{"formula": "orthorhombic MgV2Sb2PdO12", "sg": "Pmmn", "xc": "ML-r²SCAN", "me* [m_0]": 3.9}
{"formula": "rhombohedral Sr2MnTiO6", "sg": "R-3m", "xc": "ML-r2SCAN+U", "me* [m_0]": 1.84}
{"formula": "Li2KSnBr8", "sg": "P-1", "xc": "ML-r²SCAN", "me* [m_0]": 3.5}
{"formula": "monoclinic Bi4P2O11", "sg": "C2", "xc": "ML-r²SCAN", "me* [m_0]": 0.98}
{"formula": "cubic ordered K0.25Na0.75O2", "sg": "Im-3", "xc": "ML-HSE06 with spin-orbit coupling where it matters, over all directions", "me* [m_0]": 6.3}
{"formula": "cubic CdIn6As4Se4", "sg": "F-43m", "xc": "ML-r2SCAN+rVV10", "me* [m_0]": 0.059}
{"formula": "tetragonal Ag2(NH3)4SeO4", "sg": "P-42_1c", "xc": "ML-r2SCAN+rVV10", "me* [m_0]": 0.65}
{"formula": "triclinic ZrW2O8 (zirconium tungstate)", "sg": "P-1", "xc": "ML-r²SCAN", "me* [m_0]": 1.55}
{"formula": "orthorhombic Ba2HoPSe5", "sg": "Cmc2_1", "xc": "ML-r2SCAN+rVV10", "me* [m_0]": 0.48}
{"formula": "Rb3BaBi(As2O7)2", "sg": "P21", "xc": "ML-r²SCAN", "me* [m_0]": 1.29}
{"formula": "monoclinic ordered Cs1.5Na0.5ThS3", "sg": "C2/m", "xc": "ML-r2SCAN+rVV10", "me* [m_0]": 0.74}
{"formula": "monoclinic ordered FrK2GaBr2.5Cl3.5", "sg": "C2/m", "xc": "ML-r2SCAN+rVV10", "me* [m_0]": 0.56}
{"formula": "trigonal Hg3HfTe2F6", "sg": "P-3m1", "xc": "ML-r²SCAN", "me* [m_0]": 0.58}
{"formula": "triclinic C14H8N2O8", "sg": "P-1", "xc": "ML-r2SCAN+rVV10", "me* [m_0]": 5.3}
{"formula": "cubic Cs7As4F23", "sg": "F23", "xc": "ML-r²SCAN", "me* [m_0]": 8.5}
{"formula": "Se21H15FO2", "sg": "P21", "xc": "ML-r2SCAN+rVV10", "me* [m_0]": 2.22}
{"formula": "trigonal ordered Rb0.5Li0.5ZnP", "sg": "P-3m1", "xc": "ML-r²SCAN", "me* [m_0]": 0.41}
{"formula": "orthorhombic Mn5Be3Hg2Se10", "sg": "Pnma", "xc": "ML-r2SCAN+rVV10", "me* [m_0]": 0.76}
{"formula": "orthorhombic Cu5ScO4", "sg": "Pmma", "xc": "ML-r²SCAN", "me* [m_0]": 1.12}
{"formula": "tetragonal Rb2VI2Cl4", "sg": "I4/mmm", "xc": "ML-r2SCAN+U+rVV10", "me* [m_0]": 2.52}
{"formula": "monoclinic Li6Zr2O7", "sg": "C2/c", "xc": "ML-r2SCAN, without spin-orbit coupling, over all directions", "me* [m_0]": 1.07}
{"formula": "tetragonal ordered LiMg0.5Zn0.5As", "sg": "P-4m2", "xc": "ML-r²SCAN", "me* [m_0]": 0.185}
{"formula": "La8Nb7VO32", "sg": "P2", "xc": "ML-r2SCAN+rVV10", "me* [m_0]": 11.2}
{"formula": "triclinic C14H13Cl3OMo", "sg": "P-1", "xc": "ML-r2SCAN+rVV10", "me* [m_0]": 10.3}
{"formula": "CaSbF7", "sg": "P-1", "xc": "ML-r²SCAN", "me* [m_0]": 0.97}
{"formula": "orthorhombic Ba8Pt3S5", "sg": "Pccm", "xc": "ML-r2SCAN, over all directions", "me* [m_0]": 0.82}
{"formula": "orthorhombic Cs2Rb4Al2SiP6", "sg": "P2_12_12_1", "xc": "ML-r2SCAN+rVV10", "me* [m_0]": 1.47}
{"formula": "MgPuBr6", "sg": "R-3", "xc": "ML-r2SCAN+rVV10", "me* [m_0]": 14.3}
{"formula": "monoclinic K2LuFeO4", "sg": "C2/c", "xc": "ML-r2SCAN+U", "me* [m_0]": 23.0}
{"formula": "Ba3PbBr2Cl2F4", "sg": "P-1", "xc": "ML-r²SCAN", "me* [m_0]": 1.22}
{"formula": "triclinic Dy2Sb3IrO12", "sg": "P-1", "xc": "ML-r²SCAN", "me* [m_0]": 0.42}
{"formula": "tetragonal CsGdS4", "sg": "P4/nbm", "xc": "ML-r2SCAN+rVV10", "me* [m_0]": 0.76}